Properties predicted by machine learning for known or invented materials (not first-principles results)

formula & symmetry & system & functional & remark & result \\
\hline
CsKCd2P2 & P-3m1 & Tm on K's site, in the growth that favours it most & ML-r2SCAN+rVV10 with HSE06 band edges & further charges may be stable & formation energy (EF = Eg/2) 1.4 eV \\
Hf3Cr2SnB8 & P-43m & - & ML-GGA-PBEsol & - & intrinsic resistivity at 300 K 32 μΩ cm \\